Machine-learning estimates, not calculations

We ran ML-predicted r2SCAN+rVV10 on Nb5Te4(100) on ferroelectric orthorhombic HfO2(100) (remark: this method failed a lab check: work of separation) and found that its work of separation is 0.61 J/m².

We ran ML-predicted r2SCAN+rVV10 on P-4m2 AlGaAs2(112) [zincblende (110)] on I4mm Pb2ZrTiO6(100) [perovskite (110)] and found that its work of separation is 1.61 J/m².

When BeO(11-20) on Xe(110) is calculated with ML-predicted r2SCAN+rVV10, the work of separation is 0.13 J/m².

We ran ML-predicted r2SCAN+rVV10 on the TiO2(100) (rutile type)/Cd(0001) interface (remark: this method failed a lab check: a work of adhesion's change between two substrates) and found that its work of separation is 0.5 J/m².

When AuSn(10-11) on Ti3O(0001) is calculated with ML-predicted r2SCAN+rVV10, the work of separation is 3.24 J/m².

We ran ML-predicted r2SCAN+rVV10 on ScRh3(110) on CoAl2O4(100) (remark: this method failed a lab check: work of separation) and found that its work of separation is 3.04 J/m².

We ran ML-predicted r2SCAN+rVV10 on DyH2(111) on MoB(001) and found that its work of separation is 2.63 J/m².

When ScPd3(100) on Cr5B3(001) is calculated with ML-predicted r2SCAN+rVV10, the work of separation is 4.66 J/m².